Every entry in this file is a machine-learned estimate of what the listed functional would return, not a calculated or measured result. Some random noise has been added.

Question: For SiGe, ordered as zinc blende (the real alloy is random) with the C_Ge substitutional defect sitting right next to the Na-on-Si substitution, what is the pairing energy (isolated neutral defects minus neutral pair, positive if bound) in ML-estimated HSE06? Answer: about 1.8 eV.
Density functional theory with ML-estimated HSE06 puts the attachment energy (one extra neutral interstitial joining a neutral cluster, positive if bound) for the B2V cluster in germanium after capturing the B_i defect at 5.33 eV.
Property: neutral-pair binding energy (positive when the pair is more stable than its separate neutral parts); system: a single Ru interstitial paired with Zn on a host lattice site at nearest-neighbour distance in Ge; ML-estimated HSE06 value: 1.4 eV.
For the neutral-pair binding energy for substitutional P on the Si site adjacent to substitutional C on the Ge site in SiGe, the ML-estimated HSE06 value is -0.2 eV.
[ML-estimated HSE06] The incremental binding energy (separate cluster and interstitial minus the combined complex, all neutral) for the vacancy-dopant cluster AsV in silicon with an extra W atom between lattice sites attached is 2.7 eV.
Modelling the 1NN complex of interstitial Cu with the P-on-Si substitution in Si (Fd-3m) with ML-estimated HSE06, one finds that the pair dissociation energy (energy needed to split the neutral pair into isolated neutral defects) is 0.3 eV.
The table lists the ML-estimated HSE06 overall binding energy for a vacancy whose nearest neighbours include two B and one Zn in Ge (remark: all defects neutral) as about 1.3 eV.
In ML-estimated HSE06, the trapping energy (energy released when the neutral cluster binds one more neutral interstitial) associated with the defect in Ge (Fd-3m) made by adding interstitial B to a complex of one vacancy and one Zn on adjoining lattice sites is about 5.18 eV.
Entry for a cluster of four S substituted next to a vacancy in germanium with the Ti_i defect attached: ML-estimated HSE06 interstitial binding energy (relative to the existing neutral cluster and a distant neutral interstitial, positive if bound) = 2.3 eV.
The ML-estimated HSE06 functional places the pairing energy (isolated neutral defects minus neutral pair, positive if bound) for SiGe, ordered as zinc blende (the real alloy is random) containing the V_Si defect and substitutional Zn on the Ge site as nearest neighbours at 1.9 eV.
For the binding energy for SiGe containing Pd on the Si sublattice and vanadium at an interstitial site as nearest neighbours (remark: all defects neutral), the ML-estimated HSE06 value is 2.12 eV.
ML-estimated HSE06 predicts the interstitial trapping energy for one vanadium atom in an interstitial position added to a cluster of four Zn substituted next to a vacancy in Ge (Fd-3m) (remark: all defects neutral) to be 2.07 eV.
In ML-estimated HSE06, the complex binding energy (sum of the two neutral formation energies minus that of the neutral pair) associated with Pt on a host lattice site next to a single Cu atom replacing Ge in germanium is 0.1 eV.
If you need the complex binding energy (sum of the two neutral formation energies minus that of the neutral pair) for the first-neighbour pair formed by substitutional Au on the Si site and B at an interstitial site in SiGe, ordered as zinc blende (the real alloy is random), ML-estimated HSE06 gives about 1.8 eV.
For the pair binding energy of a defect pair in Si with interstitial Fe next to Cr at a site normally held by Si (remark: all defects neutral), ML-estimated HSE06 yields 2.0 eV.
Density functional theory with ML-estimated HSE06 puts the total association energy (energy released when the vacancy and all dopants come together, all species neutral) for a single As3TeV defect in silicon at about 8.07 eV.
